# Estimates from a network trained on simulations for possibly hypothetical materials (not first-principles results)

When ScMn2Pd8 (C2/m) is calculated with ML-DFT (r2SCAN), the plasma energy ħω_p is 2.86 eV.